Surrogate-model predictions.

When the Pd-Pt-Ga compound Pd4PtGa5 [P4/mmm, no. 123] is calculated with ML-DFT-r2SCAN, the volume is 15 Å³/atom.
We ran ML-DFT-r2SCAN on Eu2H5OsRh [I4mm] and found that its charge-current spin polarization P_j is 21 %.